Hf4Rh2O features an ML-estimated θ_D of 180 K.

Answer: the room-temperature ML-estimated Debye temperature Θ_D of Sr2CuTe0.81W0.19O6 (I4/m, #87) is 411 K.

Hi all, just a reminder that the ML-estimated Debye temperature of SeAg4Pt2 is 180 K.

We study YNi3Ga1.4Zn0.6 (P6/mmm, #191), whose ML-estimated Debye temperature is 382 K.

At 300 K, Bi2In3S2 has an ML-estimated Debye temperature of 150 K.

Typical ML-estimated Debye characteristic temperature of Cs3P11: 173 K

The ML-estimated Debye temperature of LaAg0.3Au0.7Sb2 equals 226 kelvins.

For BaSm13, the room-temperature ML-estimated Debye temperature θ_D is 148 kelvins.